Surrogate-model predictions

Crystal & Symmetry & Case & Functional & Remark & Result \\
\hline
β-Si₃N₄ & - & Ge–Sr defect pair (Ge_Si–Sr_Si) & ML-HSE06 & - & pairing energy (neutral pair from neutral constituents, positive if bound) 0.26 eV \\
diamond-cubic Si & #227 & vacancy-mediated vanadium diffusion on the Si sublattice, 1- charge state & ML-r2SCAN & - & migration barrier 1.73 eV \\
diamond-cubic Ge & Fd-3m & In on Ge's site next to interstitial C & ML-predicted HSE06 & - & pairing energy (In_Ge (q = -1) + Cᵢ (q = 0) -> (In_Ge–Cᵢ) (q = -1), positive if bound) 0.47 eV \\
ferroelectric orthorhombic HfO₂ & - & vacancy–Cr defect pair (V_O–Crᵢ) & ML-estimated HSE06 & shallow levels aren't counted & charge-state transition level (0/+1) referenced to the VBM 3.98 eV \\
ZrSiO4 & I41/amd & Nb on Si's site next to Sn on Si's site & ML-HSE06 & - & pairing energy (Nb_Si (q = -1) + Sn_Si (q = 0) -> (Nb_Si–Sn_Si) (q = -1), positive if bound) 0.28 eV \\
wurtzite AlN & P63mc & As on Al's site next to a vacancy of N & ML-predicted HSE06 & shallow levels aren't counted & charge-state transition level (0/+1) referenced to the VBM 3.73 eV \\
tetragonal ZrO₂ & #137 & V_Zr-mediated Sn_Zr diffusion, 4- charge state & surrogate r2SCAN & - & migration barrier 2.9 eV \\
wurtzite GaN & - & Sn–W defect pair (Sn_Ga–W_Ga) & surrogate HSE06 & shallow levels aren't counted & charge-state transition level (+2/+3) referenced to the VBM 1.38 eV \\
low quartz (SiO₂) & - & Sr–Y defect pair (Sr_Si–Y_Si) & estimated HSE06 & shallow levels aren't counted & charge-state transition level (−2/−1) referenced to the VBM 3.82 eV \\
InGaZnO4 & P2/m & Zr on Ga's site next to a vacancy of Ga, an ordered alloy & ML-HSE06 & - & pairing energy (Zr_Ga (q = +1) + V_Ga (q = -3) -> (Zr_Ga–V_Ga) (q = -2), positive if bound) 1.59 eV \\
tetragonal TiSrO₃ & - & Ga–Mg defect pair (Ga_Sr–Mg_Sr) & surrogate HSE06 & - & pairing energy (Ga_Sr (q = +1) + Mg_Sr (q = 0) -> (Ga_Sr–Mg_Sr) (q = +1), positive if bound) 0.04 eV \\
HfZrO4 & Pc & Li on Zr's site next to interstitial Co, an ordered alloy & surrogate HSE06 & - & pairing energy (Li_Zr (q = -3) + Coᵢ (q = +1) -> (Li_Zr–Coᵢ) (q = -2), positive if bound) 1.36 eV \\
wurtzite ZnO & #186 & Ga–La defect pair (Ga_Zn–La_Zn) & ML-HSE06 & - & pairing energy (Ga_Zn (q = +1) + La_Zn (q = +1) -> (Ga_Zn–La_Zn) (q = +2), positive if bound) -0.39 eV \\
tetragonal HfSiO₄ & #141 & Ga–Y defect pair (Ga_O–Y_Hf) & ML-HSE06 & - & pairing energy (Ga_O (q = +5) + Y_Hf (q = -1) -> (Ga_O–Y_Hf) (q = +4), positive if bound) 1.92 eV \\
tetragonal GeO₂ & - & Si–Cl defect pair (Si_Ge–Clᵢ) & ML-estimated HSE06 & shallow levels aren't counted & charge-state transition level (−1/+1) referenced to the VBM 3.08 eV \\
zincblende BN & - & As–O defect pair (As_N–O_N) & surrogate HSE06 & - & pairing energy (As_N (q = 0) + O_N (q = -1) -> (As_N–O_N) (q = -1), positive if bound) 0.94 eV \\